Surrogate-model predictions

We ran ML-estimated r²SCAN+rVV10 on hexagonal Ru7B3(10-10) grown on tetragonal ZrS(001) and found that its work of separation W_sep is 2.49 J/m2.

We ran ML-estimated r²SCAN+rVV10 on tetragonal Zr3Te(100) grown on tetragonal PaAs2(001) and found that its work of separation W_sep is 2.06 J/m2.

We ran ML-estimated r²SCAN+rVV10 on t-ZrO2(001) grown on tetragonal PtS(110) and found that its work of separation W_sep is 1.05 J/m2.

When Pm-3m K3OI(110) on P63mc CdSe(11-20) is calculated with ML-estimated r²SCAN+rVV10, the work of separation W_sep is 0.27 J/m2.

When pyrochlore Bi2Ir2O7(111) grown on cubic LiZn(111) is calculated with ML-estimated r²SCAN+rVV10, the work of separation W_sep is 2.39 J/m2.

We ran ML-estimated r²SCAN+rVV10 on rhombohedral PtTe(0001) grown on cubic Na2Se(110) (remark: this method failed a lab check: work of separation) and found that its work of separation W_sep is 0.39 J/m2.

We ran ML-estimated r²SCAN+rVV10 on orthorhombic ZrGe2(010) grown on cubic InP(110) (remark: this method failed a lab check: work of separation) and found that its work of separation W_sep is 1.54 J/m2.

When cubic Lu2Ti2O7(100) grown on cubic K2SnCl6(100) is calculated with ML-estimated r²SCAN+rVV10, the work of separation W_sep is 0.76 J/m2.

When orthorhombic CaAg(010) grown on rhombohedral Ba2NF(01-12) is calculated with ML-estimated r²SCAN+rVV10 (remark: this method failed a lab check: work of separation), the work of separation W_sep is 0.68 J/m2.

We ran ML-estimated r²SCAN+rVV10 on hexagonal Ti2InN(0001) grown on rhombohedral RbErO2(0001) (remark: this method failed a lab check: work of separation) and found that its work of separation W_sep is 0.43 J/m2.

When Fm-3m TaC(100) on R-3m Ca2PI(10-14) is calculated with ML-estimated r²SCAN+rVV10 (remark: this method failed a lab check: work of separation), the work of separation W_sep is 0.72 J/m2.

When cubic SrN2O6(110) grown on cubic SrTiO3(110) is calculated with ML-estimated r²SCAN+rVV10, the work of separation W_sep is 0.73 J/m2.

We ran ML-estimated r²SCAN+rVV10 on cubic MgPd(111) grown on rhombohedral RbSmO2(10-14) (remark: this method failed a lab check: work of separation) and found that its work of separation W_sep is 0.93 J/m2.

We ran ML-estimated r²SCAN+rVV10 on face-centered cubic Pt(111) grown on rhombohedral Ni3Se2(10-11) and found that its work of separation W_sep is 2.28 J/m2.

We ran ML-estimated r²SCAN+rVV10 on rhombohedral Sb(0001) grown on face-centered cubic Pb(111) and found that its work of separation W_sep is 0.54 J/m2.

When P-62m TaN(10-11) on Pm-3m TmAu(110) is calculated with ML-estimated r²SCAN+rVV10, the work of separation W_sep is 2.79 J/m2.

When B2 ThTe(110) grown on trigonal CaMg2As2(0001) is calculated with ML-estimated r²SCAN+rVV10 (remark: this method failed a lab check: work of separation), the work of separation W_sep is 1.01 J/m2.

We ran ML-estimated r²SCAN+rVV10 on H-phase Ti2AlN(0001) grown on orthorhombic YSi(010) and found that its work of separation W_sep is 2.46 J/m2.

When hexagonal Ru(0001) grown on orthorhombic WTe2(001) is calculated with ML-estimated r²SCAN+rVV10, the work of separation W_sep is 1.71 J/m2.

When P-3m1 TiSe2(0001) on Fd-3m HfMo2(111) is calculated with ML-estimated r²SCAN+rVV10, the work of separation W_sep is 2.39 J/m2.

When tetragonal Ni2B(211) grown on cubic LaNi2(100) is calculated with ML-estimated r²SCAN+rVV10, the work of separation W_sep is 3.49 J/m2.

We ran ML-estimated r²SCAN+rVV10 on cubic Mo3Ga(100) grown on face-centered cubic Au(111) and found that its work of separation W_sep is 3.08 J/m2.

When hexagonal Ti2AlC(0001) grown on triclinic CaGe2O5(10-1) is calculated with ML-estimated r²SCAN+rVV10 (remark: this method failed a lab check: work of separation), the work of separation W_sep is 4.4 J/m2.

We ran ML-estimated r²SCAN+rVV10 on tetragonal Nb5Si3(110) grown on face-centered cubic Pb(100) and found that its work of separation W_sep is 2.37 J/m2.

We ran ML-estimated r²SCAN+rVV10 on P4/nmm ZrS(001) on C2/m CoGe(100) and found that its work of separation W_sep is 1.66 J/m2.

We ran ML-estimated r²SCAN+rVV10 on tetragonal Pt2Si(101) grown on tetragonal CuAl2(101) and found that its work of separation W_sep is 2.82 J/m2.

When Pnma CaZrO3(100) on Fm-3m Li3Sb(110) is calculated with ML-estimated r²SCAN+rVV10, the work of separation W_sep is 1.06 J/m2.

We ran ML-estimated r²SCAN+rVV10 on Im-3m Na(100) on P4/mmm MnPd(110) and found that its work of separation W_sep is 1.37 J/m2.

When TiSi2(010) [Cmcm] grown on cubic TiC(100) is calculated with ML-estimated r²SCAN+rVV10, the work of separation W_sep is 2.86 J/m2.

We ran ML-estimated r²SCAN+rVV10 on Cmce CoGe2(201) on P63/mcm Zr5Si3(10-10) and found that its work of separation W_sep is 3.48 J/m2.

When β-Li3Sb(110) grown on cubic C(111) is calculated with ML-estimated r²SCAN+rVV10, the work of separation W_sep is 2.53 J/m2.

When Pm-3m CsAu(110) on F-43m BeS(110) is calculated with ML-estimated r²SCAN+rVV10, the work of separation W_sep is 0.49 J/m2.